{"compound": "I4/mmm In(110) on P63/mmc MoSe2(0001)", "method": "ML-r²SCAN+rVV10", "remark": "this method failed a lab check", "work of separation [J/m²]": 0.4}
{"compound": "fcc Co(100) on monoclinic BiVO4(010)", "method": "ML-r²SCAN+rVV10", "remark": "this method failed a lab check", "work of separation [J/m²]": 1.5}
{"compound": "Fm-3m KBr(100) on Fm-3m GeTe(110)", "method": "ML-r²SCAN+rVV10", "remark": "this method failed a lab check", "work of separation [J/m²]": 0.2}
{"compound": "rhombohedral Y2C(0001) on trigonal La2O2S(0001)", "method": "ML-r²SCAN+rVV10", "remark": "this method failed a lab check", "work of separation [J/m²]": 1.4}